Note: every value here is a machine-learned estimate of the named method's result; none was calculated or measured. Some random noise has been added.

The ML-r2SCAN+rVV10 value of the work of separation (relaxed, with the impurity staying on whichever surface gives the lower energy) for Ag(111) on YB6(111) (calcium hexaboride structure) with 6.9 C atoms per square nanometre where the two meet (remark: this method has passed no lab check, and failed one on pairs that react) is 1.1 J/m2.
System: In(101) in contact with Mo-ended Mo2B(001) (CuAl2 structure) across an interface containing 6.0e14 N atoms per square centimetre (remark: this method has passed no lab check, and failed one on pairs that react); functional: ML-r2SCAN+rVV10; interfacial work of separation (both surfaces relaxed, impurity retained by the one that binds it more strongly): about 1.5 J/m².
Entry for an overlayer of Ag(001) on TaN(10-10) (tungsten carbide structure) with Ti at 0.55 monolayer coverage at the buried interface (remark: not checked against measurements): ML-r2SCAN relaxed adhesion energy (work per area to split the interface, minimized over which surface keeps the impurity) = 2.1 J/m².
Checked the ML-r2SCAN work of separation (relaxed, with the impurity staying on whichever surface gives the lower energy) for a layer of RuAl(110) on a substrate of rock salt-type VC(001) with F at a coverage of 0.25 ML sandwiched between them (remark: not checked against measurements) and got about 0.9 J/m².
ML-r2SCAN+rVV10 film-substrate work of separation (including relaxation, with the impurity remaining on the surface where it is more stable) for the Na(110)/bixbyite-type Sc2O3(110) junction incorporating an amount of Si equivalent to 1.17 ML (remark: this method failed a lab check: a work of adhesion's change between two substrates): 0.83 J/m².
Method: ML-r2SCAN; property: work of separation (relaxed, with the impurity staying on whichever surface gives the lower energy); structure: Ag(111) bonded to HfO2(001) (baddeleyite structure) with Cl at a dose of 8.2e14 cm^-2 in between (remark: not checked against measurements); value: about 0.1 J/m2.
If you need the work of separation after relaxation for the Ni(001)/Ga2O3(010) (β-gallia structure) stack with 1.4e15 C atoms per square centimetre between the layers (remark: not checked against measurements), ML-r2SCAN gives 0.95 J/m².
With the ML-r2SCAN+rVV10 functional, the relaxed film-substrate work of separation for an interface holding 11.2 atoms of F per square nanometre between In(101) and rock salt-type TiN(110) (remark: this method has passed no lab check, and failed one on pairs that react) works out to about 0.8 J/m2.
Evaluating the work of adhesion (energy per area to part the interface into relaxed surfaces, leaving the impurity where the energy is lower) for the AgMg(110)/W2B(101) (CuAl2 structure) boundary decorated with O at a coverage of 1/3 ML (remark: not checked against measurements) with ML-r2SCAN gives 2.0 J/m2.
The value we adopt for the ML-r2SCAN+rVV10 film-substrate work of separation (including relaxation, with the impurity remaining on the surface where it is more stable) of the Bi(0001)/wurtzite-type GaN(10-10) interface with H at 9.9 atoms per nm² (remark: this method failed its lab check) is 0.35 J/m².
The ML-r2SCAN+rVV10 functional places the relaxed interfacial work of separation for the Pd(001)/SrMoO3(110) (cubic perovskite structure) boundary decorated with an amount of F equivalent to 1/4 ML (remark: this method has passed no lab check, and failed one on pairs that react) at 1.06 J/m².
